Estimated by a model fitted to DFT

Formula, Theory, Remark, Work of separation [J/m²]
TaN(10-10) [P-6m2] on a cubic KCl(100) substrate, ML-predicted r2SCAN+rVV10, this method failed a lab check: work of separation, 0.3
Pd(001) on C(110) (diamond structure), ML-predicted r2SCAN+rVV10, this method failed its lab check, 4
hexagonal Nb2GaC(0001) on a fcc Ag(111) substrate, ML-predicted r2SCAN+rVV10, -, 3
P63/mmc CaIn2P2(10-10) on Fm-3m NaCl(110), ML-predicted r2SCAN+rVV10, -, 0.3
cubic Pd3Sn(111) on a tetragonal TiAl(001) substrate, ML-predicted r2SCAN+rVV10, -, 4.1
bcc Ta(110) on a β-Mn-type Mo3Al2C(100) substrate, ML-predicted r2SCAN+rVV10, -, 4.9
orthorhombic BaTiO3(010) on a cubic ZnGa2O4(110) substrate, ML-predicted r2SCAN+rVV10, -, 2.5
Pnma Ni2Ge(001) on Fm-3m NbC(100), ML-predicted r2SCAN+rVV10, -, 3
bcc V(110) on an orthorhombic BiInO3(010) substrate, ML-predicted r2SCAN+rVV10, this method failed a lab check: work of separation, 4
rhombohedral TlBiS2(10-14) on a chalcopyrite CuInTe2(110) substrate, ML-predicted r2SCAN+rVV10, -, 0.5
fcc Pt(111) on a wurtz-stannite Cu2CdSiS4(010) substrate, ML-predicted r2SCAN+rVV10, this method failed a lab check: work of separation, 1.4
Pb(001) on top of W-terminated tungsten carbide-type WC(0001), ML-predicted r2SCAN+rVV10, "this method has passed no lab check, and failed one on pairs that react", 2.4
rhombohedral Ba3Nb2O8(0001) on a tetragonal HfO2(101) substrate, ML-predicted r2SCAN+rVV10, -, 0.6
La(001) on SiC(11−20) (4H structure), ML-predicted r2SCAN+rVV10, this method failed its lab check, 2.9
δ-NbN(100) on a rhombohedral BaNiF6(10-10) substrate, ML-predicted r2SCAN+rVV10, this method failed a lab check: work of separation, 2.8
P4/nmm LaOF(100) on P-1 Te3SeO8(001), ML-predicted r2SCAN+rVV10, -, 0.5